Crystal & Space group & Functional & Remark & Result \\
\hline
a-Se$_{0.62}$Si$_{0.21}$Ge$_{0.17}$ & - & ML-r²SCAN+D3 & a learned potential made the glass & predicted energy gap excluding band tails 2.01 eV \\
cubic CoSi$_{2}$ (111)/orthorhombic Y$_{3}$TaO$_{7}$ (100), fit 2 & - & ML-r²SCAN+rVV10 with HSE06 band edges & this method failed a lab check & E$_{c}$ − E$_{F}$ at the interface 1.80 eV \\
Ru$_{2}$Si/BAs (110) metal-semiconductor junction & - & ML-r2SCAN & - & interfacial energy 1.27 J/m2 \\
LiSr2IO6 & R3 & ML-r2SCAN & - & electron effective mass 0.66 m_e \\
rhombohedral LiPb (10$\bar{1}$1) covered by pyroxene-type BiGaO$_{3}$ (001) & - & ML-r²SCAN+rVV10 & this method failed a lab check & work of separation 1.32 J/m2 \\
GaP$_{0.5625}$Sb$_{0.4375}$/GaAs on a (001) In$_{0.4375}$Al$_{0.5625}$As substrate & - & ML-HSE06 with spin–orbit coupling & this method failed a lab check & valence band offset of the first layer with respect to the second layer 0.12 eV \\
CaF$_{9}$Rb$_{3}$Zn$_{2}$ & P$\bar{3}$m1, #164 & ML-r2SCAN & - & hole effective mass 3.16 m_e \\
CuZn/H-terminated diamond (111) metal-semiconductor junction & - & ML-r²SCAN with HSE06 band edges & this method failed a lab check & E$_{c}$ − E$_{F}$ at the interface 4.86 eV \\